Estimated by a model fitted to DFT

Formula & Theory & Remark & Work of separation [J/m²] \\
\hline
Fd-3m Ti2C(110) on P63/mmc AgAlO2(10-10) & ML-estimated r2SCAN+rVV10 & this method failed a lab check: work of separation & 2.7 \\
R-3 Y6WO12(01-12)/Cmce KO(110) & ML-estimated r2SCAN+rVV10 & - & 1.2 \\
Fm-3m Cu(111)/Pna21 MgGeN2(120) & ML-estimated r2SCAN+rVV10 & this method failed a lab check: work of separation & 2 \\
P4132 Nb3Al2C(100)/Cmc21 Si2N2O(110) & ML-estimated r2SCAN+rVV10 & this method failed a lab check: work of separation & 2.7 \\
P63/mmc Tm(10-10) on Pm-3m TbMg(111) & ML-estimated r2SCAN+rVV10 & - & 2.1 \\
Fm-3m LaMg3(111) on P-3m1 Sm2O2S(0001) & ML-estimated r2SCAN+rVV10 & this method failed a lab check: work of separation & 1.6 \\
Pnma PtSi(011)/Fm-3m Pd(111) & ML-estimated r2SCAN+rVV10 & - & 3.7 \\
Im-3m Nb(100) on I41/a SrMoO4(112) & ML-estimated r2SCAN+rVV10 & this method failed a lab check: work of separation & 2.3 \\
P21/m TiS3(10-1)/Fd-3m Si(110) & ML-estimated r2SCAN+rVV10 & - & 1.6 \\
Pnma PdSi(101) on P42/mnm TiO2(110) & ML-estimated r2SCAN+rVV10 & this method failed a lab check: work of separation & 1 \\
Fd-3m LaRu2(110)/Pnma CaSnO3(001) & ML-estimated r2SCAN+rVV10 & this method failed a lab check: work of separation & 2.8 \\
Cmcm SrSn(010)/Pnna BiTaO4(110) & ML-estimated r2SCAN+rVV10 & this method failed a lab check: work of separation & 1.5 \\
Cmcm Fe3Al2Si4(010)/C2/m SrBi2O4(100) & ML-estimated r2SCAN+rVV10 & this method failed a lab check: work of separation & 1.1 \\
R3m BaTiO3(11-20)/Ia-3 Pr2O3(110) & ML-estimated r2SCAN+rVV10 & - & 1.8 \\
Pbcn V2C(010)/P42/mnm RuO2(100) & ML-estimated r2SCAN+rVV10 & - & 4.9 \\
Fm-3m NiSi2(111)/Pm-3m RuAl(100) & ML-estimated r2SCAN+rVV10 & - & 5.4 \\
CuAu(101) bonded to VB(101) & ML-estimated r2SCAN+rVV10 & this method has passed no lab check, and failed one on pairs that react & 3.1 \\
P6/mmm HfB2(0001)/P42/mnm MoO2(100) & ML-estimated r2SCAN+rVV10 & - & 4 \\
P6/mmm TaB2(10-11)/Fm-3m Ir(110) & ML-estimated r2SCAN+rVV10 & - & 4.7 \\
Nb(110) bonded to rock salt-structured TaN(110) & ML-estimated r2SCAN+rVV10 & this method has passed no lab check, and failed one on pairs that react & 4.2 \\
Fd-3m LaRh2(100)/F-43m AlP(110) & ML-estimated r2SCAN+rVV10 & this method failed a lab check: work of separation & 2.2 \\
P-3m1 Ge2Sb2Te5(0001)/F-43m ZnTe(111)B & ML-estimated r2SCAN+rVV10 & - & 0.3 \\
Fm-3m K2O(111)/P21/c Ba2Bi2O5(10-1) & ML-estimated r2SCAN+rVV10 & - & 0.6 \\
P-6m2 TaN(11-20)/Fm-3m VH2(110) & ML-estimated r2SCAN+rVV10 & - & 3.2 \\
Fm-3m Pt(110)/I4/mcm Pt3Ge(112) & ML-estimated r2SCAN+rVV10 & - & 4.2 \\
Fm-3m ZrO2(110)/P-3m1 SrZn2As2(0001) & ML-estimated r2SCAN+rVV10 & - & 1.2 \\
I41/amd YSi2(101)/P4/mmm NbRu(101) & ML-estimated r2SCAN+rVV10 & - & 3.5 \\
Fm-3m Pd(110) on P63/mmc Sr(10-10) & ML-estimated r2SCAN+rVV10 & - & 3.4 \\
Pm-3m MgPd(110) on Cmcm SrSn(001) & ML-estimated r2SCAN+rVV10 & - & 1.4 \\
P4/mcc NbTe4(100)/Fm-3m Na2S(110) & ML-estimated r2SCAN+rVV10 & this method failed a lab check: work of separation & 0.4 \\
I4/m Zr5Te4(100)/Pnma LaGaO3(001) & ML-estimated r2SCAN+rVV10 & this method failed a lab check: work of separation & 1.1 \\
P-62m TaN(10-10)/R32 Ni3Se2(01-12) & ML-estimated r2SCAN+rVV10 & - & 2.4 \\